ML estimates (not first-principles results).

Crystal & Symmetry & Theory & Result \\
\hline
Rb2Nb3F9 & C2/m & ML-r²SCAN & hole effective mass m$_h$* 7.7 m0 \\
ordered Ba$_{0.25}$Sr$_{0.75}$O & Cmmm & ML-r²SCAN & hole effective mass m$_h$* 1.27 m0 \\
C$_{10}$H$_8$Cl$_2$MnRu$_2$ & Pban & ML-r2SCAN+rVV10 & hole effective mass m$_h$* 8.8 m0 \\
C$_8$H$_9$CuF$_8$N$_4$Sb & P4/nmm & ML-r2SCAN+rVV10 & hole effective mass m$_h$* 7.0 m0 \\
P$_6$H$_4$Cl$_2$N$_2$NiS & Pmma & ML-r2SCAN+rVV10 & hole effective mass m$_h$* 1.59 m0 \\
TiMn3Te3H6Pt2O12 & P-1 & ML-r²SCAN & hole effective mass m$_h$* 9.8 m0 \\
Rb$_3$LaTa$_2$O$_8$ & P$\bar{3}$m1 & ML-r²SCAN & hole effective mass m$_h$* 6.5 m0 \\
Li2CdZnGeO5 & P21 & ML-r2SCAN, averaged at 300 K, over all directions & average hole effective mass 3.4 m0 \\
Na2TlLi2F7 & I4/mmm & ML-r²SCAN & hole effective mass m$_h$* 4.4 m0 \\
Ba$_4$YCo$_3$O$_{12}$ & P2$_1$ & ML-r2SCAN+U & hole effective mass m$_h$* 7.7 m0 \\
KCaVCl$_6$ & P$\bar{3}$1c & ML-r2SCAN+U+rVV10 & hole effective mass m$_h$* 12.7 m0 \\
Ca$_8$Ni$_3$O$_{11}$ & R$\bar{3}$m & ML-r2SCAN+U & hole effective mass m$_h$* 4.9 m0 \\
AsPPdO$_6$ & P$\bar{3}$1m & ML-r²SCAN & hole effective mass m$_h$* 3.5 m0 \\
C$_{22}$H$_{30}$MgO$_{10}$ & P$\bar{1}$ & ML-r2SCAN+rVV10 & hole effective mass m$_h$* 12.0 m0 \\
Pt2OF2 & I41/amd & ML-r²SCAN & hole effective mass m$_h$* 2.00 m0 \\
BaHfP$_2$ & I$\bar{4}$2d & ML-r²SCAN & hole effective mass m$_h$* 0.68 m0 \\
C$_7$H$_6$ClFBa$_2$S & P$\bar{1}$ & ML-r2SCAN+rVV10 & hole effective mass m$_h$* 4.6 m0 \\
ZnSeF6 & R-3 & ML-r2SCAN+rVV10 & hole effective mass m$_h$* 1.67 m0 \\
Na$_3$FCl$_2$ & Pnna & ML-r2SCAN+rVV10 & hole effective mass m$_h$* 4.8 m0 \\
TlSn$_2$Br$_5$ & Pna2$_1$ & ML-r2SCAN+rVV10 & hole effective mass m$_h$* 1.57 m0 \\
Cu$_2$BiO$_3$ & P$\bar{1}$ & ML-r²SCAN & hole effective mass m$_h$* 3.11 m0 \\
Cs$_4$Te$_3$SeS$_2$ & Pm & ML-r²SCAN & hole effective mass m$_h$* 1.55 m0 \\
TiMo$_2$S$_4$ & C2/c & ML-HSE06 & hole effective mass m$_h$* 0.91 m0 \\
Cs$_2$SbI$_5$ & P4$_2$/mbc & ML-r²SCAN & hole effective mass m$_h$* 0.79 m0 \\